ML estimates for possibly hypothetical materials (not calculations):

BBeK2Li4S10Sn2 in P222_1, (201) facet by ML-DFT-r2SCAN -> surface energy per unit area 0.3 J m-2
K6O13V4 in I-43m, (110) facet by ML-r2SCAN+U -> surface energy per unit area 0.4 J m-2
In6Te5 in R-3m, (0001) surface by ML-r2SCAN+rVV10 -> surface energy per unit area 0.2 J m-2
Cr4InNaS8 in F-43m, (311) facet by ML-DFT-r2SCAN -> surface energy per unit area 0.8 J m-2
AlLuOSSe in Cm, (001) facet by ML-DFT-r2SCAN -> surface energy per unit area 0.5 J m-2
Hf12Mn12S5 in F-43m, (311) facet by ML-DFT-PBEsol -> surface energy per unit area 2.3 J m-2
Ge3SiTe6 in R-3, (12-32) facet by ML-r2SCAN+rVV10 -> surface energy per unit area 0.3 J m-2
Zr2MoCN in P4/nmm, (101) surface by ML-DFT-r2SCAN -> surface energy per unit area 2.4 J m-2
AuDyGe2Pd in I-4m2, (103) facet by ML-DFT-r2SCAN -> surface energy per unit area 0.9 J m-2
B16Cr7Ge2O47Rh7 in P2_12_12_1, (102) facet by ML-r2SCAN+U -> surface energy per unit area 1.5 J m-2
Ca2Ge2O10SnTi in P-1, (100) facet by ML-DFT-r2SCAN -> surface energy per unit area 0.9 J m-2
Be4O15Sb2Sn2 in Imm2, (010) facet by ML-DFT-r2SCAN -> surface energy per unit area 0.9 J m-2